Estimated by a model fitted to DFT

Compound	Functional	Remark	Interfacial work of separation [J/m^2]
orthorhombic P (010) with a hexagonal YGa$_2$ (11$\bar{2}$0) overlayer	ML-predicted r2SCAN+rVV10	this method failed a lab check: work of separation	0.8
cubic LaNi$_2$ (110) with a fcc Pb (100) overlayer	ML-predicted r2SCAN+rVV10	-	1.85
tetragonal AlInP$_2$ (001) [zincblende (100)] with a tetragonal RbN$_3$ (001) overlayer	ML-predicted r2SCAN+rVV10	-	0.46
hexagonal KSnAs (10$\bar{1}$0) with a β-Mg$_2$V$_2$O$_7$ (010) overlayer	ML-predicted r2SCAN+rVV10	-	0.65
P21/m ZrTe3(001) on R-3m Y2C(0001)	ML-predicted r2SCAN+rVV10	-	2.1
orthorhombic Ta$_5$B$_6$ (010) with a cubic YSe (100) overlayer	ML-predicted r2SCAN+rVV10	-	2.56
NaCl-type TbTe (100) with a hexagonal AuSn (0001) overlayer	ML-predicted r2SCAN+rVV10	-	1.5
rhombohedral Sr$_2$NBr (10$\bar{1}$1) with a rhombohedral Bi$_4$Se$_3$ (0001) overlayer	ML-predicted r2SCAN+rVV10	this method failed a lab check: work of separation	0.46
cubic YPt$_3$ (100) with a tetragonal CuAl$_2$ (110) overlayer	ML-predicted r2SCAN+rVV10	-	5.2
cubic SrSe (100) with a cubic ZrC (100) overlayer	ML-predicted r2SCAN+rVV10	this method failed a lab check: work of separation	0.59
double perovskite Ca$_3$WO$_6$ (010) with a hexagonal Ti$_2$AlC (0001) overlayer	ML-predicted r2SCAN+rVV10	this method failed a lab check: work of separation	2.96
cubic La$_2$Hf$_2$O$_7$ (110) with an orthorhombic Pd$_3$S (001) overlayer	ML-predicted r2SCAN+rVV10	this method failed a lab check: work of separation	0.92
Cmcm Nb2B3(010) on P63mc GaN(10-10)	ML-predicted r2SCAN+rVV10	this method failed a lab check: work of separation	2.82
rock-salt InTe (100) with a cubic SrTl (110) overlayer	ML-predicted r2SCAN+rVV10	-	1.11
tetragonal ThOS (001) with a L12 VIr$_3$ (111) overlayer	ML-predicted r2SCAN+rVV10	this method failed a lab check: work of separation	1.99
L12 HfIr$_3$ (111) with an orthorhombic CrB (010) overlayer	ML-predicted r2SCAN+rVV10	-	5.11
B1 NaI (100) with a CsCl-type ThTe (110) overlayer	ML-predicted r2SCAN+rVV10	this method failed a lab check: work of separation	0.4
orthorhombic Pd$_7$Se$_4$ (110) with a hexagonal WB$_2$ (0001) overlayer	ML-predicted r2SCAN+rVV10	-	4.12
orthorhombic Mg$_2$SiO$_4$ (100) with a trigonal TiS$_2$ (0001) overlayer	ML-predicted r2SCAN+rVV10	-	0.52
orthorhombic CsS (010) with a tetragonal WSi$_2$ (110) overlayer	ML-predicted r2SCAN+rVV10	this method failed a lab check: work of separation	0.97
ε-GaSe (0001) with a hexagonal LiPd (10$\bar{1}$1) overlayer	ML-predicted r2SCAN+rVV10	this method failed a lab check: work of separation	0.88
cubic AuZn (110) with a hexagonal Be (0001) overlayer	ML-predicted r2SCAN+rVV10	-	2.3
rhombohedral CrCl$_3$ (0001) with a trigonal Sb$_2$Te (0001) overlayer	ML-predicted r2SCAN+rVV10	this method failed a lab check: work of separation	0.24
α-Pt$_2$Si (101) with a cubic YPt$_3$ (100) overlayer	ML-predicted r2SCAN+rVV10	-	3.17
hexagonal ZnO (10$\bar{1}$0) with a rhombohedral PdCoO$_2$ (0001) overlayer	ML-predicted r2SCAN+rVV10	this method failed a lab check: work of separation	2.38
monoclinic ZnWO$_4$ (110) with an α-Ti$_2$Se (010) overlayer	ML-predicted r2SCAN+rVV10	this method failed a lab check: work of separation	2.6
trigonal Ti$_2$O (0001) with a cubic Cu$_3$Au (111) overlayer	ML-predicted r2SCAN+rVV10	-	4.04
hexagonal Zr$_5$Al$_3$C (10$\bar{1}$0) with a hexagonal Ru (10$\bar{1}$0) overlayer	ML-predicted r2SCAN+rVV10	-	4.71
F-43m TiPtSn(110) on F-43m LiZnN(110)	ML-predicted r2SCAN+rVV10	-	2.25
R-3m NaRhO2(0001) on Fm-3m ZrO2(111)	ML-predicted r2SCAN+rVV10	-	0.77
I4/mcm Ni2B(110) on Pnma MoO3(100)	ML-predicted r2SCAN+rVV10	this method failed a lab check: work of separation	1.72
trigonal CaSb$_2$O$_6$ (10$\bar{1}$2) with a cubic HfW$_2$ (100) overlayer	ML-predicted r2SCAN+rVV10	this method failed a lab check: work of separation	4.16